Values estimated by a neural network for real and hypothetical materials (not simulated directly):

| Crystal | Space group | Functional | Plasma energy [eV] |
|---|---|---|---|
| In3Pd4Sr2 | P4mm | ML-r2SCAN | 4.3 |
| Cu4Rh | I4/m | ML-r2SCAN | 4.8 |
| Fe5WP3 | Amm2 | ML-r2SCAN | 1.9 |
| In4PdLa5 | P4/mmm | ML-r2SCAN | 3.1 |
| Tc6Ba4O19 | I23 | ML-r2SCAN | 0.9 |
| Sn6Ag3Sb3Se20 | P2/m | ML-r²SCAN+rVV10 | 1.3 |
| RhTa4C2 | Cmcm | ML-r2SCAN | 3.4 |
| GaZn5Rh6 | Cmmm | ML-r2SCAN | 6.4 |
| Ir3Si9Sn2 | Immm | ML-r2SCAN | 3.1 |
| AgPdHf2 | P4/mmm | ML-r2SCAN | 5.2 |
| GaCuRhMn | I-4m2 | ML-r2SCAN | 4.7 |
| Ti4VC4 | I4/m | ML-r2SCAN | 3.1 |
| CaAuZn11 | C2/m | ML-r2SCAN | 6.0 |
| Ta9NbSi3Ni3W4 | P1 | ML-r2SCAN | 2.1 |
| GaTa2 | P42/mnm | ML-r2SCAN | 2.9 |
| CoNi3 | Cmcm | ML-r2SCAN | 6.3 |